Estimates, from a fitted model

ML-estimated bandgap [electron volts]:
Cu2PbGeO0.47Se3.53 | 1.26
Fe3O6Sb | 1.87
Cl2CoCr4F2H8O2 | 2.48
AgGa0.63In0.37Te2 | 1.16
Tl2Hg2.97Ba0.03Se4 | 1.57
AgCuGa2Se4 [I-42d] | 1.66
RbTb2CuTe0.8Se3.2 | 1.41
AgS7SiSm3 | 2.55
GeLaNbO6 | 3.98
Rb0.7Cs0.3CaF3 | 10.71
Hg3Bi2S1.95Se0.05Cl8 | 3.23
ClH4P | 6.11
Li0.92Rb0.08Br | 7.21
As1.7Sb0.3Se3 [R-3m] | 1.28
CsDyTe3O8 [R-3] | 3.40
Sm0.06Dy0.94Bi2BrO4 | 2.36
P0.08As1.92W3C15O15 | 3.05
Nd0.1Ho2.9TaO7 | 4.42
La5As2S8.1O0.9Cl3 | 2.91
FeNiOSe | 1.01
Bi6Ge3Li4O17 | 3.26
AlBiS4Zn [I-4] | 2.03
Al5CsCu4Te12 | 1.34
AsBaRb | 1.05